Properties predicted by machine learning (not first-principles results):

* amorphous SiO2/HfO2 with an oxide layer of 50% Ce and 50% Yb: ML-DFT-r2SCAN (remark: a learned potential made the glass; this method failed a lab check; the HfO2 is largely crystalline) threshold shift -0.345 V
* Mg$_2$PdBi$_2$ [Ibam], (110) slab: ML-DFT-r2SCAN surface energy 0.45 J/m2
* ZrIr$_3$(100) contact on LaCuOSe(102): ML-r2SCAN+rVV10 with HSE06 band edges (remark: this method failed a lab check) electron barrier 1.60 eV
* Mg$_9$Ga$_2$Sn [P4/mmm]: ML-DFT-r2SCAN shear modulus 26.6 GPa
* NaCl(100)/AlInAs$_2$(112) [zincblende (110)] interface: ML-r2SCAN+rVV10 (remark: this method failed a lab check) work of separation 0.27 J/m²
* K3BiBr6 [P21/c]: ML-r2SCAN+rVV10 shear modulus 7.0 GPa
* NaNpSe$_2$ [R-3m], (21-34) slab: ML-r2SCAN+rVV10 ionization potential 3.92 eV
* CaMgSbI [P63mc]: ML-HSE06 with spin-orbit coupling where it matters, averaged at 300 K, over all directions mean hole mass in HSE06 0.71 mₑ
* V$_7$WO$_{16}$ [Cm]: ML-DFT-HSE06 electronic permittivity 6.34
* junction between β-Al$_{0.75}$In$_{0.5}$Ga$_{0.75}$O$_3$ and β-Al$_{1.5}$In$_{0.25}$Ga$_{0.25}$O$_3$ on a (−201) β-Al$_{1.25}$Ga$_{0.75}$O$_3$ substrate: an ML model of a dielectric-dependent hybrid + spin-orbit coupling (remark: this method failed a lab check) electron barrier from the first layer into the second 0.92 eV
* Sr$_2$Cu$_3$Sb$_3$ [Immm], (116) slab: ML-RPBE adsorption energy of N by RPBE 1.13 eV
* KTaO3/LaScO3 on LaGa0.25Sc0.75O3(001): an ML model of a dielectric-dependent hybrid + spin-orbit coupling (remark: this method failed a lab check) hole barrier from the first layer into the second -0.02 eV
* Rb$_2$Pd$_2$S$_3$ [Fmmm]: ML-DFT-HSE06 estimated band gap 2.17 eV
* Cs$_9$NbCl$_4$O$_5$ [Cmmm]: ML-r2SCAN+rVV10 estimated band gap 2.70 eV
* ScRhPtIn [I-4m2], Rh/Pt site exchange, charge: 0: ML-DFT-r2SCAN energy to exchange two nearby atoms 0.48 eV
* Hf$_2$ON$_2$ [I4/mmm], Nb at the Hf position: ML-r2SCAN with HSE06 band edges (remark: further charges may be stable) transition level above valence band (+1/0) 2.47 eV